These calculated values have been blurred a little, so none is exact

An interstitial F atom next to an interstitial F atom in 4H-SiC was studied in approximate HSE06 (remark: the host may rearrange around F_i–F_i(+2)), where its (+2/0) charge transition level above the VBM equals 0.54 eV.

C substituting for N next to a B vacancy defect in zincblende BN was studied in approximate HSE06 (remark: C_N–v_B can rearrange into a lower defect), where its (0/-1) charge transition level above the VBM equals 1.88 eV.

Sc on Hf's site next to Zr on Hf's site in HfO2 (Pca21) was studied in approximate HSE06, where its (0/-1) charge transition level above the VBM equals 0.47 eV.

Within approximate HSE06, Hf on Si's site next to Zr on Si's site in α-quartz SiO2 (P3221) is found to have a (0/-1) charge transition level above the VBM of 6.95 eV.

As substituting for N next to S substituting for N in wurtzite GaN was studied in approximate HSE06, where its (+2/+1) charge transition level above the VBM equals 0.06 eV.